Machine-learning estimates, not calculations

Compound	Symmetry	System	Functional	Remark	Result
2H-WSe2	P63/mmc	Ca on W's site next to Nb on W's site	ML-predicted HSE06	shallow levels aren't counted	transition level below conduction band (-1/-2) 0.6 eV
sapphire (alumina)	-	pair made of a Cu-for-Al substitution and an O vacancy	ML-predicted HSE06	-	binding energy (positive if they attract) (between neutral defects) 5.41 eV
gallium antimonide-I	-	pair made of an Ag-for-Ga substitution and vanadium in an interstitial position	ML-HSE06	-	binding energy (positive if they attract) (Fermi level at mid-gap) 0.69 eV
sinoite (disilicon dinitride oxide)	-	pair made of a Se-for-N substitution and an O vacancy	ML-estimated HSE06	-	binding energy (positive if they attract) (Se_N(-1) + v_O(0) → Se_N–v_O(-1)) 1.18 eV
wurtzite ZnO	P63mc	Ag on Zn's site next to Se on O's site	ML-predicted HSE06	-	binding energy (positive if they attract) (Fermi level at mid-gap) 0.41 eV
diamond-cubic germanium	Fd3̄m, cubic	pair made of an As substitutional and Li in an interstitial position	ML-estimated HSE06	shallow levels aren't counted	transition level above valence band (+2/0) 0.56 eV
zincblende zinc telluride	-	migration of the vanadium interstitial, q=0	estimated r2SCAN	-	migration barrier 1.06 eV
beta-silicon nitride	P6₃/m, hexagonal	pair made of Mn in an interstitial position and Na in an interstitial position	ML-predicted HSE06	-	binding energy (positive if they attract) (Fermi level at the conduction band's bottom) 0.47 eV
4H-silicon carbide	-	migration of the Sn interstitial, q=+4	estimated HSE06	-	migration barrier 3.72 eV
m-zirconia	-	pair made of a Nb-for-Zr substitution and Ni in an interstitial position	ML-HSE06	-	binding energy (positive if they attract) (Fermi level at mid-gap) -0.05 eV
cubic scandium oxide	-	pair made of a Fe-for-Sc substitution and a Zr-for-Sc substitution	ML-predicted HSE06	-	binding energy (positive if they attract) (Fe_Sc(-1) + Zr_Sc(-1) → Fe_Sc–Zr_Sc(-2)) 0.44 eV
zinc-blende GaAs	F-43m	Sn on Ga's site next to interstitial O	ML-HSE06	-	binding energy (positive if they attract) (between neutral defects) 0 eV
A-lanthanum oxide	-	pair made of a C-for-O substitution and a F-for-O substitution	ML-HSE06	shallow levels aren't counted	transition level above valence band (-1/-3) 5.17 eV
tetragonal strontium titanate	-	migration of the Mo interstitial, q=+2	estimated r2SCAN	-	migration barrier 1.64 eV
bixbyite indium oxide	-	pair made of an Al-for-In substitution and a Ca-for-In substitution	ML-HSE06	shallow levels aren't counted	transition level above valence band (0/-1) 0.99 eV
diamond cubic silicon	Fd3̄m, cubic	pair made of F in an interstitial position and Mn in an interstitial position	ML-estimated HSE06	-	binding energy (positive if they attract) (F_i(+1) + Mn_i(+1) → F_i–Mn_i(+2)) 0.39 eV
wurtzite aluminum nitride	P6₃mc, hexagonal	pair made of a Ga-for-N substitution and H in an interstitial position	estimated HSE06	shallow levels aren't counted	transition level below conduction band (+3/+2) 4.39 eV
zincblende zinc selenide	F4̄3m, cubic	pair made of a B-for-Zn substitution and a Si-for-Zn substitution	ML-HSE06	-	binding energy (positive if they attract) (between neutral defects) 0.57 eV
IGZO	P2/m, monoclinic	pair made of an As-for-In substitution and a La-for-Ga substitution, ordered alloy	ML-predicted HSE06	-	binding energy (positive if they attract) (Fermi level at the conduction band's bottom) 0.39 eV
β-Ga2O3	C2/m	As on O's site next to Mo on Ga's site	surrogate HSE06	-	binding energy (positive if they attract) (As_O(-1) + Mo_Ga(0) → As_O–Mo_Ga(-1)) 0.45 eV
zinc-blende InP	F-43m	Be on In's site next to Ga on P's site	ML-estimated HSE06	shallow levels aren't counted	transition level below conduction band (0/-1) 0.4 eV
alpha-quartz silica	-	pair made of a Cd-for-Si substitution and a Mg-for-Si substitution	ML-estimated HSE06	-	binding energy (positive if they attract) (Cd_Si(0) + Mg_Si(0) → Cd_Si–Mg_Si(0)) 3.23 eV
monoclinic HfO2	P21/c	Ba on Hf's site next to Li on Hf's site	ML-estimated HSE06	-	binding energy (positive if they attract) (Ba_Hf(-2) + Li_Hf(-3) → Ba_Hf–Li_Hf(-5)) -0.52 eV
2H-MoS2	P63/mmc	Be on Mo's site next to Ti on Mo's site	estimated HSE06	shallow levels aren't counted	transition level above valence band (-2/-3) 1.19 eV
zincblende aluminum arsenide	-	migration of the Zr interstitial, q=+2	ML-predicted r2SCAN	-	migration barrier 1.83 eV
CuAu-I ordered InGaAs₂	-	pair made of Na in an interstitial position and Ni in an interstitial position, ordered alloy	surrogate HSE06	-	binding energy (positive if they attract) (Na_i(+1) + Ni_i(0) → Na_i–Ni_i(+1)) 0.13 eV
hexagonal boron nitride	-	pair made of an As-for-B substitution and K in an interstitial position	ML-HSE06	-	binding energy (positive if they attract) (As_B(+1) + K_i(+1) → As_B–K_i(+2)) -0.5 eV
rutile SnO2	P42/mnm	Y on Sn's site next to interstitial N	ML-HSE06	-	binding energy (positive if they attract) (Y_Sn(-1) + N_i(0) → Y_Sn–N_i(-1)) 0.46 eV
wurtzite gallium nitride	-	pair made of a Ca-for-Ga substitution and vanadium in an interstitial position	surrogate HSE06	-	binding energy (positive if they attract) (Ca_Ga(-1) + vanadium_i(+3) → Ca_Ga–vanadium_i(+2)) 1.97 eV
HfZrO4	Pc	In on Hf's site next to Zn on Hf's site, an ordered alloy	surrogate HSE06	-	binding energy (positive if they attract) (In_Hf(0) + Zn_Hf(0) → In_Hf–Zn_Hf(0)) 0.8 eV
alpha-quartz germanium dioxide	P3₁21, trigonal	pair made of an In-for-Ge substitution and a P-for-O substitution	estimated HSE06	-	binding energy (positive if they attract) (In_Ge(-1) + P_O(+1) → In_Ge–P_O(0)) 1.35 eV
2H-tungsten disulfide	-	pair made of a Cl-for-S substitution and a Zn-for-W substitution	ML-HSE06	-	binding energy (positive if they attract) (Cl_S(+1) + Zn_W(-3) → Cl_S–Zn_W(-2)) 2.14 eV